Machine-learning estimates (not calculations):

Q: What does ML-r²SCAN+rVV10 with HSE06 band edges give for vanadium incorporated on the magnesium sublattice in tetragonal AgMg₂AlTe₄ in I4̄2m (remark: further charges may be stable)?
A: The (+/0) CTL above the VBM is 0.85 eV.